Surrogate-model predictions for materials that may not exist (not first-principles results)

ML-r²SCAN+rVV10 gives the tetragonal titanium trialuminide (001)/trigonal barium zincate (01-12) interface an interface dipole potential step ΔV of 1.45 eV.